Output of a DFT surrogate for known or invented materials

| Crystal | Method | Remark | φBp [eV] |
|---|---|---|---|
| TiCu/InGaP2(110) Schottky junction | ML-r2SCAN with HSE06 band edges | this method failed a lab check | 1.03 |
| CuGa2/InAs(100) Schottky junction | ML-r2SCAN with HSE06 band edges | this method failed a lab check | 0.63 |
| PdBi2/BAs(001) Schottky junction | ML-r2SCAN with HSE06 band edges | this method failed a lab check | 0.44 |
| Nb4N5 on Ge(111) | ML-r2SCAN with HSE06 band edges | this method failed a lab check | -0.01 |